Estimated by a model fitted to DFT

Re_Si bound to a nearest-neighbour Si vacancy in charge state +1 in SiC [F-43m] (3C) was studied in ML-estimated r2SCAN, where its migration barrier equals 5.48 eV. Fe atom at an interstitial site in charge state +1 in orthorhombic Si2N2O was studied in ML-r2SCAN, where its migration barrier equals 0.49 eV. Co on interstitial sites with charge 0 in ZnSe (zinc-blende) was studied in ML-estimated r2SCAN, where its migration barrier equals 0.26 eV. Within surrogate r2SCAN, migration of interstitial Ru in HfO2 [P21/c] (monoclinic, charge +1) is found to have a migration barrier of 3.1 eV.